Pd3Sn/GaP(001) interface; ML-r²SCAN with HSE06 band edges (remark: this method failed a lab check); n-SBH 1.29 eV
YIr2/4H-SiC(000-1) interface; ML-r²SCAN with HSE06 band edges (remark: this method failed a lab check); n-SBH 1.18 eV
ZrSi on β-Ga2O3(100); ML-r²SCAN with HSE06 band edges (remark: this method failed a lab check); n-SBH 0.13 eV
LaCu2/BAs(110) interface; ML-r²SCAN with HSE06 band edges (remark: this method failed a lab check); n-SBH 1.49 eV
GdSi2/AlGaN2(10-10) interface; ML-r²SCAN with HSE06 band edges (remark: this method failed a lab check; 4f levels left out); n-SBH 1.64 eV
BePd on InGaAs2(110); ML-r²SCAN with HSE06 band edges (remark: this method failed a lab check); n-SBH -0.09 eV
ScGa/O-terminated diamond(001) interface; ML-r²SCAN with HSE06 band edges (remark: this method failed a lab check); n-SBH 3.37 eV
YPd3/InGaAs2(110) interface; ML-r²SCAN with HSE06 band edges (remark: this method failed a lab check); n-SBH -0.04 eV
Mg5Ga2/Si(001) interface; ML-r²SCAN with HSE06 band edges (remark: this method failed a lab check); n-SBH 0.34 eV
RuGa/AlN(10-10) interface; ML-r²SCAN with HSE06 band edges (remark: this method failed a lab check); n-SBH 2.88 eV
Pd2B/Si(111) interface, with Al segregated at the interface; ML-r²SCAN with HSE06 band edges (remark: this method failed a lab check); n-SBH 0.61 eV
MoB/O-terminated diamond(001) interface; ML-r²SCAN with HSE06 band edges (remark: this method failed a lab check); n-SBH 3.38 eV
RhBi/c-BN(001) interface; ML-r²SCAN with HSE06 band edges (remark: this method failed a lab check); n-SBH 3.33 eV
NiP/Si(001) interface, with Bi segregated at the interface; ML-r²SCAN with HSE06 band edges (remark: this method failed a lab check); n-SBH 0.40 eV
Cr3B4/Ge(110) interface; ML-r²SCAN with HSE06 band edges (remark: this method failed a lab check); n-SBH 0.50 eV
VP/Si(111) interface; ML-r²SCAN with HSE06 band edges (remark: this method failed a lab check); n-SBH 0.52 eV